{"compound": "F6 Pt1 S1 Ti1", "space_group": "Pmmn", "system": "(0 1 0) slab", "method": "ML-r2SCAN", "surface energy per unit area [J/m2]": 0.10}
{"compound": "Ru-Ni compound Ru3Ni", "space_group": "P4/mmm", "system": "(1 0 1) slab", "method": "ML-r2SCAN", "surface energy per unit area [J/m2]": 2.68}
{"compound": "Ga1 N2 Sb1", "space_group": "P4/mmm", "system": "(0 0 1) slab", "method": "ML-r2SCAN+rVV10", "surface energy per unit area [J/m2]": 0.32}
{"compound": "Hf-Zr-Zn compound HfZr12Zn3", "space_group": "P4/mmm", "system": "(1 0 2) slab", "method": "ML-r2SCAN", "surface energy per unit area [J/m2]": 1.81}